A neutral Ag monovacancy in Ag2FeNa2CsSb2 in C2/m, #12 (Ag-rich) was studied in ML-r2SCAN+rVV10, where its defect formation energy equals 0.4 eV. Within ML-r2SCAN, tricopper silicide on top of alumina (remark: a learned potential made the glass) is found to have an unrelaxed work of separation of 1.0 J/m². a pyrite cobalt disulfide (100)/triclinic Fe3Al2Si3(001) stack was studied in ML-r2SCAN+rVV10 with HSE06 band edges (remark: this method failed a lab check), where its electron injection barrier equals 0.9 eV. Within ML-HSE06+SOC, the junction between Ga0.0625Al0.9375As and In0.8125Ga0.1875As0.375P0.625, pseudomorphic on Ge(110) (remark: this method failed a lab check) is found to have a valence band step from In0.8125Ga0.1875As0.375P0.625 to Al0.9375Ga0.0625As of -0.5 eV. Within ML-r2SCAN+rVV10, Bi2Pb3Se6 in R-3m, #166 is found to have an average electron effective mass of 0.21 m0. Within ML-r2SCAN, the (001) surface of Mg3CdZn12Te16 in I-4m2 is found to have a surface energy γ of 0.4 J/m². Pt on the Zn site in PtZnLa2O6 in P2_1/c, #14 was studied in ML-DD-RSH-CAM (remark: further charges may be stable), where its acceptor ionization energy (0/-) equals 3.6 eV. Within ML-r2SCAN, a PtPb4/cadmium sulfide (000-1) Schottky junction is found to have an areal energy density of the interface of 0.4 J/m². Within ML-r2SCAN, Os4Tc4CN in P-6m2, #187 is found to have a modulus of elasticity in shear of 242 GPa. Within ML-r2SCAN, Bi3O4 in P-3m1, #164 is found to have a ΔHf of -1.0 eV per atom. C8H24Cl2N2O in C2/c was studied in ML-r2SCAN, where its average electron effective mass equals 1.1 m0. Within ML-r2SCAN with HSE06 band edges, a N self-interstitial in C8H24Cu5N34 in P-1, #2 (at the chemical potential limit most favorable to the defect) (remark: further charges may be stable) is found to have a formation energy with the Fermi level at midgap of 2.4 eV.